| Crystal | Symmetry | Functional | Cohesive energy [eV/atom] |
|---|---|---|---|
| monoclinic Ge2MnNa2Se5 | C2/m | ML-r²SCAN | 3.31 |
| monoclinic Al2La3Pt4 | C2/m | ML-r²SCAN | 5.80 |
| monoclinic Al4BaHfO9 | P2_1 | ML-r²SCAN | 6.66 |
| tetragonal Cr2Ge2U | I4/mmm | ML-r²SCAN | 4.35 |
| monoclinic Mg2Rh4Sr3 | C2/m | ML-r²SCAN | 3.69 |
| rhombohedral Be17Mo2 | R-3m | ML-r²SCAN | 4.13 |
| rhombohedral Ba3In2Se6 | R3 | ML-r²SCAN | 3.98 |
| Ca2Au3Ga5 | Ibam | ML-r²SCAN | 3.46 |
| tetragonal K3PbRbSTe2 | P-4m2 | ML-r²SCAN | 2.78 |
| triclinic S3Sb2SeTl2 | P-1 | ML-r²SCAN | 2.93 |
| rhombohedral AlCaCl14Mg3Na3 | R-3m | ML-r²SCAN | 3.63 |
| Sb4O4(O2)3 | P63mc | ML-r2SCAN+rVV10 | 4.17 |
| monoclinic Cs2Se7Sn2SrTe | P2_1/c | ML-r2SCAN+rVV10 | 3.46 |
| BaRu2Te5 | Pmn21 | ML-r²SCAN | 3.87 |
| SrRh2Zn3 | Cmcm | ML-r²SCAN | 3.27 |
| LiAu3Pt12 | P4/mmm | ML-r²SCAN | 5.11 |
| triclinic Ac3InSe6 | P-1 | ML-r²SCAN | 4.75 |
| tetragonal F2O2Ta3Ti | P4/mmm | ML-r²SCAN | 6.78 |
| orthorhombic Mg5Pd2Sr | Immm | ML-r²SCAN | 2.67 |
| monoclinic H8N2O4S | C2/m | ML-r2SCAN+rVV10 | 3.77 |
| monoclinic Bi4CaIn3 | C2/m | ML-r2SCAN+rVV10 | 2.74 |
| monoclinic Co8CsFe8K | Pm | ML-r²SCAN | 4.09 |
| orthorhombic Bi3La2 | Pnna | ML-r2SCAN+rVV10 | 4.19 |
| trigonal AgBr6HfNa | P-31c | ML-r2SCAN+rVV10 | 3.56 |